Estimates, from a fitted model

Columns: ML-estimated cell parameter a [nm]; ML-estimated volume per atom [Å³]; ML-estimated rigidity modulus [GPa]; ML-estimated enthalpy of formation ΔH_f [eV/atom]; ML-estimated microhardness [HV]
BaZr(GaO3)2 (R-3) | 0.5535 13.80 56 -2.9 839
CeNi2Sb (No. 194) | 0.4596 18.63 40.0 -0.69 444
Zn3SbN (No. 221) | 0.4308 16.02 34.5 -0.02 348
CsCd4P3 (No. 123) | 0.4327 25.6 19.2 -0.30 234
KIr4O5F (No. 123) | 0.637 12.71 68 -1.0 934
CeMg2H7 (No. 92) | 0.5239 9.75 39.6 -0.45 439
Mg2Co5SiB2 (No. 127) | 0.916 10.77 104 -0.35 1238
PrPtAs2 (No. 129) | 0.4237 20.6 42.7 -1.0 418
NiLa2PtO5 (No. 127) | 0.661 13.14 58 -2.5 707
Yb5Mg17Fe4Si6 (No. 123) | 0.901 19.81 36.9 -0.28 463
TmGa2Pd5 (No. 139) | 0.4195 15.57 55 -0.8 441
La0.712Al0.178Fe4Bi12.02 (No. 204) | 1.003 25.7 25.2 -0.02 206
H10CuC6Br (No. 76) | 1.037 10.29 6.1 -0.04 161
H2NiCO3 (No. 148) | 0.849 9.87 25.6 -1.1 311
MnPt3S4 (No. 223) | 0.6040 18.00 37.8 -0.54 396
Er2B5F21 (No. 92) | 0.728 13.46 16.0 -3.5 305